Properties predicted by machine learning for materials that may not exist (not calculations).

ML-r2SCAN+rVV10 gives single-layer GaTe supported on Os(0001) an unrelaxed interfacial cleavage energy of 1.2 J/m². ML-HSE06 predicts that P substituting for N (P_N) in Mg2TaN3 (No. 12) (remark: further charges may be stable) has an ε(+/0) − E_v of 0.5 eV.